Machine-learning estimates, not calculations

- RbLuSe2(0001) (R-3m) covered by Rh(100) (Fm-3m): ML-r2SCAN+rVV10 (remark: this method failed a lab check: work of separation) work of separation 0.51 J/m2
- YPO4(100) (I4_1/amd) covered by Rh(110) (Fm-3m): ML-r2SCAN+rVV10 (remark: this method failed a lab check: work of separation) work of separation 0.94 J/m2